# Properties predicted by machine learning for materials that may not exist (not first-principles results)

We ran ML-r2SCAN on Hf$_{3}$Th$_{8}$Ti$_{9}$Te$_{8}$ [C2/m, #12] and found that its lowest plasmon energy is 16.5 eV.
We ran ML-r2SCAN+rVV10 on CuIn$_{5}$S$_{8}$ [C2, #5] and found that its c-axis hole mass m$_{h}$,c is 3.8 mₑ.